Machine-learning estimates, not calculations

We ran ML-predicted HSE06 on a vacant C site adjacent to substitutional Cl on the Si site in 3C-SiC (F-43m) and found that its binding energy for E_F pinned at the valence band's top is -0.83 eV.
When Br at a N site next to a Mn atom at an interstitial site in wurtzite GaN (P63mc) is calculated with ML-predicted HSE06, the fixed-charge binding energy for Br_N(+2) + Mn_i(+2) → Br_N–Mn_i(+4) is -1.87 eV.
We ran ML-predicted HSE06 on a complex of a Sc_Hf substitution and an extra, interstitial nitrogen atom in monoclinic HfO2 and found that its binding energy for E_F pinned at the conduction band's bottom is -0.44 eV.
We ran ML-estimated HSE06 on Se on O's site next to Sn on Al's site in α-Al2O3 and found that its binding energy (positive if they attract) (between neutral defects) is 0.45 eV.